# Learned estimates of DFT results for possibly hypothetical materials (not calculations)

Within ML-r²SCAN, orthorhombic strontium scandium telluride Sr<sub>2</sub>Sc<sub>2</sub>Te<sub>5</sub> [Immm] is found to have a CBM effective mass of 0.60 m0.